Machine-learning estimates, not calculations

At the ML-predicted HSE06 level, the 1NN complex of substitutional Na on the Hf site with Lu occupying one Hf site in ferroelectric orthorhombic HfO2 shows a binding energy of the complex formed via Lu_Hf(-1) + Na_Hf(+1) → Lu_Hf–Na_Hf(0) of 0.67 eV.